These notes report only estimates from a machine-learned model of what the named methods would give, not calculations or measurements. Some random noise has been added.

Modelling a vacancy of N next to interstitial Pt in wurtzite AlN (P63mc) with estimated HSE06 hybrid DFT, one finds that the binding energy (positive if they attract) (between neutral defects) is 6.9 eV.
Turning to Sc (0001) deposited over carbon impurities at 8.6e14 cm⁻² on TaN-ended TaN (0001) (ε-TaN type) (remark: this method has passed no lab check, and failed one on pairs that react), the estimated r2SCAN+rVV10 work of separation (relaxed separated slabs minus the joined interface, per unit area, with the impurity on its preferred side) amounts to 1.5 J m⁻².
Within the estimated r2SCAN meta-GGA approximation, the energy of segregation (dopant at the optimal interface site minus dopant in the semiconductor) for an extra boron atom between lattice sites at the interface between FeB4 and SiGe (001) (remark: an idealized interface) takes the value -3.9 eV.
Result for interstitial manganese attached to the vacancy-dopant cluster BV in diamond-cubic germanium (Fd-3m, no. 227), estimated HSE06 hybrid DFT level, trap binding energy (last interstitial only, all species neutral, positive if trapped): about 4.0 eV.
Q: What is the estimated r2SCAN+rVV10 relaxed separation energy per unit area for the interface between Pb (001) and TiO2-ended cubic perovskite-structured SrTiO3 (001) containing 9.9 oxygen atoms per square nanometre (remark: this method failed a lab check: a work of adhesion's change between two substrates)? A: about 0.4 J m⁻².
We consider a substitutional Nb impurity at the Ge site adjacent to a substitutional B impurity at the Ge site (NbGe–BGe) in zinc-blende Si₀.₅Ge₀.₅ (ordered arrangement of the alloy atoms), for which the estimated HSE06 hybrid DFT pairing energy (neutral defects, isolated defects minus complex) is 1.01 eV.
Note that the estimated HSE06 hybrid DFT pairing energy (neutral defects, energy released on pairing) for interstitial Co next to interstitial Ru in diamond-cubic Ge (Fd-3m) is about 1.0 eV.
When Sn-site Be adjacent to O-site P in tetragonal tin(II) oxide is treated with estimated HSE06 hybrid DFT, the binding energy of the complex (neutral defects, positive if bound) is 0.5 eV.
Estimated r2SCAN meta-GGA puts the segregation energy (final minus initial energy as the dopant leaves the semiconductor interior for the best interface site) for the fluorine interstitial placed at the NbN-on-Si (001) interface (remark: an idealized interface) at -1.3 eV.
